Surrogate-model predictions

formula; symmetry; case; theory; remark; result
monoclinic hafnium dioxide; -; defect pair of a Se-on-O substitution and interstitial vanadium; surrogate HSE06; shallow levels aren't counted; transition level above valence band (-1/-2) 5.5 eV
alpha-aluminium oxide; R-3c, No. 167; (H_i + Mn_i) complex; ML-predicted HSE06; -; binding energy (positive if they attract) (H_i(+1) + Mn_i(+4) → H_i–Mn_i(+5)) -1.23 eV